Machine-learning estimates, not calculations

* cubic PmPo(100)/4H SiC(11-20): ML-r²SCAN+rVV10 (remark: this method failed a lab check: work of separation) ideal work of separation 1.6 J m⁻²
* Pm-3n Cr3Si(110) on Fm-3m NdSb(100): ML-r²SCAN+rVV10 ideal work of separation 2.7 J m⁻²
* cubic LaNi2(111)/cubic Rh(111): ML-r²SCAN+rVV10 ideal work of separation 3.6 J m⁻²
* cubic SrCl2(111)/cubic CoCr2O4(100): ML-r²SCAN+rVV10 ideal work of separation 1 J m⁻²